Neural-network predictions (not first-principles results):

Task: estimate the ML-r²SCAN with hybrid band edges result for a-Hf0.6Lu0.4O1.8 on Ge7Sn (remark: a learned potential made the glass; this method failed a lab check).
Answer: barrier height for electrons going from Ge7Sn to Hf0.6Lu0.4O1.8 3.2 eV

Task: estimate the ML-hybrid DFT (HSE06) result for a H interstitial in Mo2ZnO7 (P21) (remark: further charges may be stable).
Answer: ε(+/0) − E_v 3.5 eV